Estimated by a model fitted to DFT

{"compound": "R-3m PtTe(0001) on R-3m CdCN2(01-12)", "method": "ML-predicted r2SCAN+rVV10", "remark": "this method failed a lab check: work of separation", "work of separation [J/m²]": 0.45}